Estimates, from a fitted model

Columns: ML-estimated thermal conductivity k [W/m·K]; ML-estimated Debye temperature θ_D [kelvin]; ML-estimated bulk modulus [GPa]
KHg3I7: 0.30 90.2 13
La3Al5O12: 6.8 576 150
Ta2PtS6: 15 236 54
Na2.7As0.3Ga20 [Cmmm]: 18 263 49
Cu0.11Na0.44Ag0.4InS2: 1.1 230 49
CsMgF3: 2.3 324 44
KTa(CO3)3: 1.9 297 26
Hf5.7Zr0.3FeSb2: 9 267 130
Nb0.05Ti0.95Se2: 3.5 229 38
Sb6GeS10: 1.0 222 29
PdIr2C3: 24 361 260
Pb4GdB3O10: 1.1 280 67
BaNa2Se2: 2.6 232 30
YbScZn2Te5: 1.1 183 39
In2NiO4: 7.1 409 180
Sc0.12Zn0.88Te: 3.0 214 47